- BaSr15 (P4/mmm), (212) surface: ML-RPBE RPBE adsorption energy of S -3.10 eV
- amorphous Bi48Y52 at 2.450 g/cm³: ML-r2SCAN+rVV10 (remark: a learned potential made the glass) formation energy -0.73 eV atom⁻¹
- In0.3125Ga0.6875P0.125Sb0.875/Zn0.625Cd0.375S0.0625Se0.625Te0.3125 on GaSb(001): ML-HSE06 + SOC (remark: this method failed a lab check) valence band offset Ev(first layer) − Ev(second layer) 0.97 eV
- Ni1 Pt1 (Pm-3m, cubic), (111) surface: an ML model of the study of adsorption in HSE06 (starting from r2SCAN's structures) hybrid-DFT (HSE06) adsorption energy for *H -0.58 eV
- a-Si-Ba-Ti-O (cation ratio Si:Ba:Ti = 71:16:13): ML-r2SCAN+rVV10 (remark: a learned potential made the glass) elastic modulus 58 GPa
- P1 Zn1 (P1, triclinic): ML-r2SCAN, quasi-harmonic to first order mean linear thermal expansion coefficient at room temperature from r2SCAN 10.1 ×10⁻⁶ K⁻¹
- F4 Pb1 Ra1 (P4/nmm, tetragonal), fluorine vacancy defect (VF): ML-r2SCAN+rVV10 with HSE06 band edges (remark: further charges may be stable) acceptor ionization energy (1−/0) 5.14 eV
- ordered ZrGe0.5Si0.5Te (P-4m2, tetragonal): ML-r2SCAN+rVV10 E_f -0.92 eV atom⁻¹
- O4 Si1 Zn2 (Pnma, orthorhombic), native oxygen interstitial (O_i): ML-r2SCAN with HSE06 band edges (remark: further charges may be stable) donor level (0/1+) above Ev 1.14 eV
- F3 Ga2 Sb1 (Cmmm, orthorhombic): ML-DFT (LDA) elastic shear modulus 16.9 GPa
- film of Ir(001) on CaMoO4(001): ML-r2SCAN+rVV10 with HSE06 band edges n-type SBH 1.10 eV
- Zr (P63/mmc), dilute Mn solute: ML-DFT-r2SCAN solution energy relative to the elemental solute 0.36 eV
- Cs1 S2 Sc1 (P3_121, trigonal): ML-DFT-r2SCAN hole mass 2.86 m_0
- Au1 Pt3 Si2 Sr6 V4 (Pmn2_1, orthorhombic): ML-DFT-r2SCAN predicted band gap Eg 0.00 eV
- ordered Al5Te1.5S1.5P3 (Cc, monoclinic): ML-evGW0 predicted band gap Eg 2.66 eV
- junction between AlP0.75Sb0.25 and Cd0.6875Mg0.3125S, strained to GaAs (001): ML-HSE06 + SOC (remark: this method failed a lab check) valence band offset Ev(first layer) − Ev(second layer) 1.54 eV
- Hf(0001) contact to Sb2Te3 monolayer: ML-r2SCAN+rVV10 work of adhesion W_adh for rigid separation 3.56 J/m2
- a-Y2Zr2O7 on an In2AsP substrate: ML-r2SCAN with hybrid band edges (remark: a learned potential made the glass; this method failed a lab check) electron injection barrier 2.75 eV
- Cd2 In3 S3 Sb3 Te2 (P1, triclinic), antimony vacancy defect (VSb): ML-r2SCAN+rVV10 with HSE06 band edges (remark: further charges may be stable) donor level (0/1+) above Ev 0.36 eV
- Be1 P1 Sb1 Si1 (P-1, triclinic), (110) surface, from the bulk band edges: ML-DFT-r2SCAN ionisation energy 4.90 eV
- ordered Mg1.5Zn5.5Ga2Ru2Rh (Cmc2_1, orthorhombic), (110) surface: ML-DFT-r2SCAN work function φ 4.15 eV
- junction between InP and In0.375Ga0.625As0.0625P0.9375, strained to Al0.75Ga0.25As (001): ML-HSE06 + SOC (remark: this method failed a lab check) valence band offset Ev(first layer) − Ev(second layer) 0.10 eV
- K3 O8 P2 Sc1 (C2/m, monoclinic): ML-DFT-r2SCAN r2SCAN high-frequency relative permittivity 2.77
- Cs2LaUSe4 (P2/m): ML-r2SCAN+rVV10 E_f -1.87 eV atom⁻¹